Estimated by a model fitted to DFT

Task: estimate the ML-predicted r²SCAN+rVV10 result for TbAs (100) (Fm-3m)/CaAg (001) (Cmcm).
Answer: work of separation W_sep 1.42 J/m²

Q: What does ML-predicted r²SCAN+rVV10 give for an Au (001)/BaF2 (110) (fluorite structure) stack (remark: this method failed a lab check: a work of adhesion's change between two substrates)?
A: The work of separation W_sep is 0.41 J/m².

Q: What does ML-predicted r²SCAN+rVV10 give for AuBr (001) (P4_2/ncm)/Sr2Nb2O7 (010) (Cmc2_1)?
A: The work of separation W_sep is 0.23 J/m².

Task: estimate the ML-predicted r²SCAN+rVV10 result for Pm-3m FeCo(110) on P63/mcm Hf5Al3N(0001).
Answer: work of separation W_sep 4.08 J/m²

Q: What does ML-predicted r²SCAN+rVV10 give for TbZn (110) (Pm-3m)/Nb3Te (100) (Pm-3n)?
A: The work of separation W_sep is 2.96 J/m².

Q: What does ML-predicted r²SCAN+rVV10 give for a NiAl (110)/ZnO (11−20) (wurtzite structure) stack (remark: this method failed a lab check: a work of adhesion's change between two substrates)?
A: The work of separation W_sep is 1.52 J/m².

Q: What does ML-predicted r²SCAN+rVV10 give for Cu(001) on Mo5Si3(101) (W5Si3 structure) (remark: this method has passed no lab check, and failed one on pairs that react)?
A: The work of separation W_sep is 3.57 J/m².

Q: What does ML-predicted r²SCAN+rVV10 give for YB2 (10-11) (P6/mmm)/CoF2 (100) (P4_2/mnm) (remark: this method failed a lab check: work of separation)?
A: The work of separation W_sep is 2.64 J/m².

Q: What does ML-predicted r²SCAN+rVV10 give for BaTiO3 (100) (P4mm)/Ar (110) (Fm-3m)?
A: The work of separation W_sep is 0.18 J/m².

Q: What does ML-predicted r²SCAN+rVV10 give for BiF3 (010) (Pnma)/HfO2 (11-1) (P2_1/c)?
A: The work of separation W_sep is 1.37 J/m².

Q: What does ML-predicted r²SCAN+rVV10 give for La2O2Te (102) (I4/mmm)/ZnSb (100) (Pbca)?
A: The work of separation W_sep is 0.37 J/m².

Q: What does ML-predicted r²SCAN+rVV10 give for P213 CoSi(110) on Ibam SiSe2(010) (remark: this method failed a lab check: work of separation)?
A: The work of separation W_sep is 0.32 J/m².